Surrogate-model predictions for real and hypothetical materials (not first-principles results).

ML-DFT-r2SCAN predicts that CuAl₈Ti (Cmce) has a mean linear thermal expansion at 300 K of 13.7 ppm/K.

ML-DFT-r2SCAN predicts that Zr2Ti3Sn3O16 (Aem2) has a mean linear thermal expansion at 300 K of 4.7 ppm/K.

ML-DFT-r2SCAN gives Nb₂GaC₃ (Immm) a mean linear thermal expansion at 300 K of 7.9 ppm/K.

ML-DFT-r2SCAN predicts that Lu₂Ge₂O₇ (lutetium digermanate) (C2/c) has a mean linear thermal expansion at 300 K of 2.6 ppm/K.

ML-DFT-r2SCAN predicts that ZnCu (P6/mmm) has a mean linear thermal expansion at 300 K of 17.3 ppm/K.

ML-r2SCAN, quasi-harmonic to first order predicts that BaWO₄ (barium tungsten oxide) (I4₁/a) has a mean linear thermal expansion at 300 K by r2SCAN of 11.4 10⁻⁶/K.

ML-DFT-r2SCAN gives antifluorite sodium monoxide a mean linear thermal expansion at 300 K of 25.0 ppm/K.

ML-r2SCAN, quasi-harmonic to first order gives TaCr₃S₈ (R-3m) a mean linear thermal expansion at 300 K by r2SCAN of 12.0 10⁻⁶/K.

ML-DFT-r2SCAN gives UReO6 (R32) a mean linear thermal expansion at 300 K of 6.1 ppm/K.

ML-r2SCAN, quasi-harmonic to first order gives Al₃VHf₂ (P6₃/mmc) a mean linear thermal expansion at 300 K by r2SCAN of 8.5 10⁻⁶/K.

ML-r2SCAN, quasi-harmonic to first order gives Bi₂SO₆ (P321) a mean linear thermal expansion at 300 K by r2SCAN of 11.6 10⁻⁶/K.

ML-r2SCAN, quasi-harmonic to first order predicts that La₄Sc₂As₉Rh₃W₆ (I4/mmm) has a mean linear thermal expansion at 300 K by r2SCAN of 8.7 10⁻⁶/K.

ML-r2SCAN+rVV10 predicts that SrZn₂GeTe₄ (I-42m) has a mean linear thermal expansion at 300 K of 13.8 ppm/K.

ML-DFT-r2SCAN predicts that InRbO₂ (Pna2₁) has a mean linear thermal expansion at 300 K of 12.2 ppm/K.

ML-DFT-r2SCAN gives NiTi₂N (P6₃/mmc) a mean linear thermal expansion at 300 K of 8.5 ppm/K.

ML-DFT-r2SCAN predicts that Ga₂Mg₃La (P6/mmm) has a mean linear thermal expansion at 300 K of 17.3 ppm/K.